Approximate values from a learned model for materials that may not exist (not simulated directly)

formula, symmetry, case, method, remark, result
rhombohedral Bi8S9, R-3m, -, ML-r2SCAN+D4, -, G 17.5 GPa
monoclinic TiGa4Fe8Co15, Cm, -, ML-DFT-HSE06, -, predicted bandgap energy 0.00 eV
hexagonal SrAuSb, P-6m2, -, ML-r2SCAN+rVV10, -, bulk modulus 56 GPa
Nb3Si2(100) grown on Zr3GeO8(001), -, -, ML-r2SCAN+rVV10, this method failed a lab check, interfacial work of separation 2.21 J/m²
TiN(100) grown on RbLuO2(0001), -, -, ML-r2SCAN+rVV10, this method failed a lab check, interfacial work of separation 0.27 J/m²
triclinic Cd2Fe3O8, P-1, -, ML-r2SCAN+U, -, bulk modulus 128 GPa
V2AlC(0001) grown on HfSiO4(101), -, -, ML-r2SCAN+rVV10, this method failed a lab check, interfacial work of separation 1.86 J/m²
rhombohedral ordered In0.5Al0.5SiS3, R3, substitutional Br on the S site, ML-r2SCAN+rVV10 with HSE06 band edges, further charges may be stable, donor level (+/0) above Ev 2.31 eV